Rough figures, taken from calculations and perturbed at random

wurtzite GaN, Al_Ga–Cd_Ga by approximate hybrid DFT (HSE06) → pair binding energy (positive means attraction) for Al_Ga (q = 0) + Cd_Ga (q = -1) → (Al_Ga–Cd_Ga) (q = -1) 0.19 eV